# Output of a DFT surrogate for real and hypothetical materials (not calculations)

Crystal, Space group, Case, Method, Remark, Result
Li5Cu2Ni3O10, P-1, "(1-10) surface, from the bulk band edges", ML-r2SCAN+U, -, valence band maximum below the vacuum level 5.26 eV
FeIrLi₂, I4/mmm, (102) surface, ML-r²SCAN, -, WF 3.26 eV
LaMnGe, P4/nmm, "single Mn ↔ La site swap, charge: 0", ML-r²SCAN, -, energy cost of swapping two nearby atoms 3.26 eV
TaVO5, Cc, -, ML-r2SCAN+U, without LO-TO splitting, highest-frequency Γ mode without LO–TO splitting 1041 1/cm
ZnBeTe₂, Pna2₁, -, ML-HSE, -, ε_inf 7.07
tetragonal Sn(110)/6H SiC(101̄0) stack, -, -, ML-r2SCAN+rVV10 with HSE06 band edges, this method failed a lab check, n-type SBH 1.49 eV
amorphous Al90Nb10 oxide, -, -, ML-r2SCAN+rVV10, a learned potential made the glass, E-modulus 157 GPa
AlP₂O₆NH₃F, P3, evaluated at temperature T = 300 K, ML-r²SCAN, -, isotopically pure lattice thermal conductivity 4.6 W m⁻¹ K⁻¹